Estimated by a model fitted to DFT

surrogate DFT-HSE06 run on tungstenite (WS₂) (space group P6₃/mmc), pair made of interstitial Cl and interstitial F (Clᵢ–Fᵢ) (remark: shallow levels aren't counted) finished: transition level below conduction band (0/-1) = 0.18 eV
ML-DFT-HSE06 run on m-HfO₂, pair made of Sr replacing Hf and interstitial Na (Sr_Hf–Naᵢ) (remark: shallow levels aren't counted) finished: transition level below conduction band (+1/-1) = 4.64 eV
surrogate DFT-HSE06 run on alpha-quartz SiO₂ (space group P3₂21), pair made of C replacing Si and Y replacing Si (C_Si–Y_Si) (remark: shallow levels aren't counted) finished: transition level below conduction band (0/-1) = 5.4 eV